Values estimated by a neural network (not simulated directly)

With ML-r²SCAN+rVV10, we obtain for amorphous Si90Bi10 oxide (remark: a learned potential made the glass) a density of 2.8 g/cm³.
With ML-DFT (r2SCAN), we obtain for the (20-1) face of Sr<sub>2</sub>Cu<sub>3</sub>Ga<sub>2</sub> (space group C2/m, monoclinic) a surface energy of 0.7 J/m².